Formula; Space group; Case; Method; Remark; Result
Gd4In2SbRu3; P4/mbm; -; ML-r2SCAN; -; plasma frequency 2.70 eV
melt-quenched amorphous gallium-germanium-selenium (50 at.% Ga, 14 at.% Ge and 36 at.% Se); -; -; ML-r²SCAN+rVV10; a learned potential made the glass; formation energy -0.32 eV/atom
ordered GaTe0.375S0.625(11-20); R3m; -; ML-r²SCAN+rVV10; -; surface energy 0.72 J/m²
Y2RhSbO7; Imma; -; ML-HSE06; -; electronic permittivity 4.48
tetragonal ZnSiAs2(100) grown on rock-salt KF(100); -; -; ML-r²SCAN+rVV10; this method failed a lab check; work of separation 0.15 J/m²
SrPb2BiAuS5; Cm; -; ML-r2SCAN; -; mean electron effective mass 0.32 electron masses
hexagonal Ti5Si3(0001)/HfO2(011) (Pbca) Schottky contact; -; -; ML-r²SCAN+rVV10 with HSE06 band edges; this method failed a lab check; electron barrier 1.23 eV
Ni2InSbO6; R3; -; ML-r2SCAN; -; bulk modulus 187 GPa
InAl2N3; Cmc21; -; ML-r²SCAN+rVV10; -; bulk modulus 189 GPa
manganese; Im-3m; Pd as a dilute alloying solute; ML-r2SCAN; -; heat of solution from its element -0.63 eV
melt-quenched amorphous arsenic-tellurium-selenium (18 at.% As, 72 at.% Te and 10 at.% Se); -; -; ML-r²SCAN with HSE06's shift; "a learned potential made the glass; this method failed a lab check"; predicted Tauc gap 0.62 eV
YPt3/BP(001) contact; -; -; ML-r2SCAN; -; interface energy 0.73 J/m²
Fm-3m PrH2(110) on P-3c1 Mg4Ta2O9(0001); -; -; ML-r²SCAN+rVV10 with HSE06 band edges; "this method failed a lab check; 4f levels left out"; electron barrier 0.84 eV
melt-quenched amorphous Si-Sr-Al-O (cation ratio Si:Sr:Al = 68:20:12); -; -; ML-r²SCAN+rVV10; a learned potential made the glass; formation energy -3.11 eV/atom
Mn3Ba/amorphous ZrO2; -; -; ML-r2SCAN; a learned potential made the glass; unrelaxed work of separation 2.27 J/m²
orthorhombic Ag3AsS4(110)/cubic CdS(110) junction; -; -; ML-r²SCAN+rVV10 with HSE06 band edges; -; valence offset (film less substrate) 0.42 eV